Surrogate-model predictions

Calculations on Ag on C's site next to interstitial C in 4H-SiC (P63mc) with surrogate HSE06 yield an association energy (E$_{F}$ at midgap, positive = bound) of 3.21 eV.
Calculations on the Ni–In complex ($\mathrm{Ni_{Ti}}$–$\mathrm{In_{Sr}}$) in tetragonal SrTiO$_{3}$ (#140) with surrogate HSE06 yield an association energy (($\mathrm{In_{Sr}}$–$\mathrm{Ni_{Ti}}$)$^{-}$ from $\mathrm{In_{Sr}}^{+}$ + $\mathrm{Ni_{Ti}}^{2-}$, positive = bound) of 0.13 eV.
With ML-HSE06, we obtain for C on Ga's site next to Se on As's site in zinc-blende GaAs (F-43m) an association energy (E$_{F}$ at midgap, positive = bound) of -0.19 eV.
With ML-HSE06, we obtain for the K–Y complex ($\mathrm{K_{i}}$–$\mathrm{Y_{Al}}$) in wurtzite AlN an association energy (($\mathrm{Y_{Al}}$–$\mathrm{K_{i}}$)$^{-}$ from $\mathrm{Y_{Al}}^{0}$ + $\mathrm{K_{i}}^{-}$, positive = bound) of 0.59 eV.
With ML-HSE06, we obtain for F on O's site next to interstitial Li in bixbyite In2O3 (Ia-3) an association energy (neutral defects, positive = bound) of -0.35 eV.
With ML-predicted HSE06, we obtain for the Li–Co complex ($\mathrm{Li_{i}}$–$\mathrm{Co_{i}}$) in beta-Ga$_{2}$O$_{3}$ (#12) an association energy (($\mathrm{Co_{i}}$–$\mathrm{Li_{i}}$)$^{3+}$ from $\mathrm{Co_{i}}^{2+}$ + $\mathrm{Li_{i}}^{+}$, positive = bound) of -0.68 eV.
Calculations on a defect pair of a vanadium interstitial and Sc incorporated on the Hf sublattice in monoclinic HfO$_{2}$ (#14) with estimated HSE06 yield an association energy (($\mathrm{Sc_{Hf}}$–$\mathrm{vanadium_{i}}$)$^{2-}$ from $\mathrm{Sc_{Hf}}^{-}$ + $\mathrm{vanadium_{i}}^{-}$, positive = bound) of 0.04 eV.
With estimated HSE06, we obtain for the Na–Ca complex ($\mathrm{Na_{i}}$–$\mathrm{Ca_{Zr}}$) in baddeleyite (ZrO$_{2}$) an association energy (E$_{F}$ at midgap, positive = bound) of 0.67 eV.
With ML-estimated HSE06, we obtain for the vacancy–Ag complex ($\mathrm{Va_{Zn}}$–$\mathrm{Ag_{Zn}}$) in wurtzite ZnO (#186) an association energy (($\mathrm{Ag_{Zn}}$–$\mathrm{Va_{Zn}}$)$^{-}$ from $\mathrm{Ag_{Zn}}^{0}$ + $\mathrm{Va_{Zn}}^{-}$, positive = bound) of 0.68 eV.
With surrogate HSE06, we obtain for Ti on Si's site next to interstitial Cr in diamond cubic Si (Fd-3m) an association energy (neutral defects, positive = bound) of 0.33 eV.
With estimated HSE06, we obtain for F on O's site next to Zn on La's site in rhombohedral LaAlO3 (R-3c) an association energy (($\mathrm{F_{O}}$–$\mathrm{Zn_{La}}$)$^{2+}$ from $\mathrm{F_{O}}^{+}$ + $\mathrm{Zn_{La}}^{+}$, positive = bound) of 0.19 eV.
With surrogate HSE06, we obtain for the Li–Ga complex ($\mathrm{Li_{Si}}$–$\mathrm{Ga_{Si}}$) in beta-Si$_{3}$N$_{4}$ an association energy (($\mathrm{Ga_{Si}}$–$\mathrm{Li_{Si}}$)$^{2-}$ from $\mathrm{Ga_{Si}}^{-}$ + $\mathrm{Li_{Si}}^{-}$, positive = bound) of -0.32 eV.